Surrogate-model predictions

ML-predicted hybrid DFT (HSE06) run on m-hafnium oxide, W_Hf–Na_Hf center finished: binding energy (positive if they attract) (Na_Hf(-1) + W_Hf(+2) → Na_Hf–W_Hf(+1)) = 0.75 eV
ML-hybrid DFT (HSE06) run on wurtzite AlN (space group P63mc), Na on Al's site next to a vacancy of N finished: binding energy (positive if they attract) (Fermi level at mid-gap) = 2.5 eV
ML-predicted hybrid DFT (HSE06) run on h-boron nitride (space group P6_3/mmc, No. 194), B_N–As_N center finished: binding energy (positive if they attract) (As_N(+1) + B_N(0) → As_N–B_N(+1)) = 1.77 eV
estimated hybrid DFT (HSE06) run on ordered Hf0.5Zr0.5O2 (space group Pc, No. 7), Mn_Hf–Ge_Zr center, ordered alloy finished: binding energy (positive if they attract) (between neutral defects) = 0.17 eV